Estimates, from a fitted model

For each compound: ML-estimated E_g [electronvolts]; ML-estimated indentation hardness [GPa]
Li0.17Zn0.83Ga0.8Ge1.2N3: 3.2 14.7
Rb2HgSn0.8Ge0.2Se4: 2.0 0.95
Sr2Ga0.9Fe0.1NbO6: 2.9 9.6
AlAs0.77Sb0.23: 1.7 5.3
tetragonal Cd2GeTe4 (I-4): 1.0 1.72
Cu3Ga3Hg2Te8: 0.75 1.72
orthorhombic AgGaSe3Sr (Pnma): 2.0 1.77
MoRb2Se12Sn2V2: 1.1 1.69